These calculated values have been blurred a little, so none is exact.

Approximate r²SCAN segregation energy at the deepest site for Li in Pd at 800 K: -0.2 eV.
Turning to the Si impurity in HCP Co at T = 850 K, the approximate r²SCAN segregation energy at the deepest site amounts to -0.4 eV.
This section concerns Br in Ir at 400 K, whose segregation energy at the deepest site in approximate r²SCAN is about -2.41 eV.
The approximate r²SCAN data give the segregation energy at the deepest site for Te in Pd at 700 K as -0.95 eV.
